Estimates from a network trained on simulations for materials that may not exist (not calculations):

When the In0.3125Al0.125Ga0.5625P/Al0.9375In0.0625P heterojunction, (001) orientation, at the in-plane lattice constant of Zn0.5Mg0.5Se is calculated with ML-HSE06 + SOC (remark: this method failed a lab check), the conduction band offset ΔE_c (positive if lower in In0.3125Al0.125Ga0.5625P) is -0.42 eV. We ran ML-HSE06 + SOC on the In0.25Ga0.75As0.3125Sb0.6875/In0.625Al0.375As heterojunction, (001) orientation, at the in-plane lattice constant of InP (remark: this method failed a lab check) and found that its conduction band offset ΔE_c (positive if lower in In0.25Ga0.75As0.3125Sb0.6875) is -0.14 eV. We ran ML-HSE06 + SOC on the In0.75Ga0.25As/InAs0.6875P0.3125 heterojunction, (001) orientation, at the in-plane lattice constant of GaSb (remark: this method failed a lab check) and found that its conduction band offset ΔE_c (positive if lower in In0.75Ga0.25As) is 0.14 eV. When the InP/In0.3125Al0.6875As0.875P0.125 heterojunction, (001) orientation, at the in-plane lattice constant of InP is calculated with ML-HSE06 + SOC (remark: this method failed a lab check), the conduction band offset ΔE_c (positive if lower in InP) is 0.52 eV. We ran ML-HSE06 + SOC on the In0.25Ga0.75As0.75Sb0.25/GaAs0.25Sb0.75 heterojunction, (001) orientation, at the in-plane lattice constant of InP (remark: this method failed a lab check) and found that its conduction band offset ΔE_c (positive if lower in In0.25Ga0.75As0.75Sb0.25) is 0.46 eV. When the Zn0.3125Cd0.6875Te/Zn0.25Mg0.75Te heterojunction, (001) orientation, at the in-plane lattice constant of CdTe is calculated with ML-HSE06 + SOC (remark: this method failed a lab check), the conduction band offset ΔE_c (positive if lower in Zn0.3125Cd0.6875Te) is 0.69 eV. We ran ML-HSE06 + SOC on the Al0.6875Ga0.3125As0.375P0.625/GaAs0.625Sb0.375 heterojunction, (001) orientation, at the in-plane lattice constant of GaAs (remark: this method failed a lab check) and found that its conduction band offset ΔE_c (positive if lower in Al0.6875Ga0.3125As0.375P0.625) is 0.15 eV. When the In0.3125Ga0.6875P/In0.375Al0.625As heterojunction, (110) orientation, at the in-plane lattice constant of InP is calculated with ML-HSE06 + SOC (remark: this method failed a lab check), the conduction band offset ΔE_c (positive if lower in In0.3125Ga0.6875P) is 0.36 eV. We ran ML-HSE06 + SOC on the In0.4375Ga0.5625As/GaAs heterojunction, (001) orientation, at the in-plane lattice constant of InP (remark: this method failed a lab check) and found that its conduction band offset ΔE_c (positive if lower in In0.4375Ga0.5625As) is 0.21 eV. When GaAs/In0.125Al0.5625Ga0.3125As0.625P0.375 on GaAs(001) is calculated with ML-HSE06 + SOC (remark: this method failed a lab check), the conduction band offset ΔE_c (positive if lower in GaAs) is 0.20 eV. When the In0.6875Ga0.3125As/Al0.3125Ga0.6875As heterojunction, (001) orientation, at the in-plane lattice constant of InP is calculated with ML-HSE06 + SOC (remark: this method failed a lab check), the conduction band offset ΔE_c (positive if lower in In0.6875Ga0.3125As) is 0.59 eV. When Al0.25Ga0.75P/Al0.6875Ga0.3125P on Al0.1875Ga0.8125P(001) is calculated with ML-HSE06 + SOC (remark: this method failed a lab check), the conduction band offset ΔE_c (positive if lower in Al0.25Ga0.75P) is -0.28 eV. We ran ML-HSE06 + SOC on In0.5Ga0.5P/In0.5Ga0.5As0.625P0.375 on InP(001) (remark: this method failed a lab check) and found that its conduction band offset ΔE_c (positive if lower in In0.5Ga0.5P) is -0.31 eV. When the In0.0625Al0.9375N/Al0.375Ga0.625N heterojunction, (10−10) orientation, at the in-plane lattice constant of GaN is calculated with ML-HSE06 + SOC (remark: this method failed a lab check), the conduction band offset ΔE_c (positive if lower in In0.0625Al0.9375N) is -0.45 eV. When the Si0.5625Ge0.4375/Ge0.875Sn0.125 heterojunction, (001) orientation, at the in-plane lattice constant of Si0.21875Ge0.78125 is calculated with ML-HSE06 + SOC (remark: this method failed a lab check), the conduction band offset ΔE_c (positive if lower in Si0.5625Ge0.4375) is 0.27 eV. We ran ML-HSE06 + SOC on the Si0.4375Ge0.5625/Si0.96875Sn0.03125 heterojunction, (001) orientation, at the in-plane lattice constant of Si0.75Ge0.25 (remark: this method failed a lab check) and found that its conduction band offset ΔE_c (positive if lower in Si0.4375Ge0.5625) is -0.29 eV.